# Approximate values from a learned model for known or invented materials (not calculations)

La3GeO2N3 in Fmm2 by ML-DFT (r2SCAN) -> modulus of rigidity (G) 71 GPa
LaBe4P8 in P2_12_12 by ML-DFT (r2SCAN) -> modulus of rigidity (G) 60 GPa
La4RhH8 in Pm-3m by ML-DFT (r2SCAN) -> modulus of rigidity (G) 32.1 GPa
W3Rh5 in Amm2 by ML-DFT (PBEsol) -> modulus of rigidity (G) 154 GPa
MgScZn3IrS7 in P-6m2 by ML-r2SCAN+U -> modulus of rigidity (G) 34.9 GPa
MgGe3W2C2N4 in I4/mmm by ML-DFT (r2SCAN) -> modulus of rigidity (G) 148 GPa
Sr4Ga7IrPtAu7 in P2/m by ML-DFT (r2SCAN) -> modulus of rigidity (G) 25.9 GPa
Ba2SnHg3Bi6 in P21 by ML-r2SCAN+rVV10 -> modulus of rigidity (G) 12.7 GPa